Surrogate-model predictions for materials that may not exist.

When monolayer ZrSe2 on NbS2 is calculated with ML-r²SCAN+rVV10, the unrelaxed interfacial cleavage energy is 0.3 J m⁻².

We ran ML-r²SCAN+rVV10 on the Ir(111)/single-layer InSe contact and found that its unrelaxed interfacial cleavage energy is 0.9 J m⁻².

When the Bi(0001)/single-layer SnS contact is calculated with ML-r²SCAN+rVV10, the unrelaxed interfacial cleavage energy is 0.4 J m⁻².

We ran ML-r²SCAN+rVV10 on monolayer WS2 on Ir(111) and found that its unrelaxed interfacial cleavage energy is 1.2 J m⁻².